Estimated by a model fitted to DFT

estimated DFT-HSE06 gives a Na–Sr defect pair (Na_{Hf}–Sr_{Hf}) in polar orthorhombic hafnia (Pca2₁) a binding energy of the complex (energy cost of separating the pair) for EF at the CBM of -0.81 eV.